Estimated by a model fitted to DFT

[surrogate r2SCAN+rVV10] V5Si3(100)/SrNb4O6(001): ideal work of separation (W_sep) = 2.2 J/m^2
[surrogate r2SCAN+rVV10] P6/mmm LaCu2(0001) on Cmcm VB(010): ideal work of separation (W_sep) = 3.95 J/m^2
[surrogate r2SCAN+rVV10] PtSn2(110)/Ta2C(0001): ideal work of separation (W_sep) = 3.08 J/m^2
[surrogate r2SCAN+rVV10] LaPb3(100)/ZnAs2(100) (remark: this method failed a lab check: work of separation): ideal work of separation (W_sep) = 0.92 J/m^2
[surrogate r2SCAN+rVV10] P42/mnm GeO2(110) on I4/mmm Ba2ZrO4(001): ideal work of separation (W_sep) = 0.92 J/m^2
[surrogate r2SCAN+rVV10] WSi2(110)/BaTe3(100) (remark: this method failed a lab check: work of separation): ideal work of separation (W_sep) = 1.42 J/m^2
[surrogate r2SCAN+rVV10] SrSn2As2(0001)/VB(111): ideal work of separation (W_sep) = 1.28 J/m^2
[surrogate r2SCAN+rVV10] Fd-3m YPt2(110) on F-43m GaP(110) (remark: this method failed a lab check: work of separation): ideal work of separation (W_sep) = 1.92 J/m^2
[surrogate r2SCAN+rVV10] ZrSiSe(001)/LaSeF(10-10) (remark: this method failed a lab check: work of separation): ideal work of separation (W_sep) = 0.49 J/m^2
[surrogate r2SCAN+rVV10] bcc W(110)/ZnAs(010) (remark: this method failed a lab check: work of separation): ideal work of separation (W_sep) = 2.82 J/m^2
[surrogate r2SCAN+rVV10] CuInTe2(110)/cubic GeTe(100): ideal work of separation (W_sep) = 0.48 J/m^2
[surrogate r2SCAN+rVV10] Zr(0001)/RuB2(210) (remark: this method has passed no lab check, and failed one on pairs that react): separation work = 4.66 J/m^2
[surrogate r2SCAN+rVV10] YPt3(100)/CoGe2(110): ideal work of separation (W_sep) = 3.92 J/m^2
[surrogate r2SCAN+rVV10] Cu(111)/Ag2SiS3(001) (remark: this method failed a lab check: work of separation): ideal work of separation (W_sep) = 1.16 J/m^2
[surrogate r2SCAN+rVV10] Pm-3m CoAl(111) on Cmcm TiSi2(010): ideal work of separation (W_sep) = 4.92 J/m^2
[surrogate r2SCAN+rVV10] P63/mmc Zn(0001) on P63mc BeO(10-10) (remark: this method failed a lab check: work of separation): ideal work of separation (W_sep) = 0.83 J/m^2